Estimated by a model fitted to DFT

| formula | case | method | Eb for EF at the CBM (positive if bound) [eV] |
|---|---|---|---|
| monoclinic HfO2 | vacancy on the hafnium sublattice neighboring lutetium at the hafnium position | ML-HSE | -0.67 |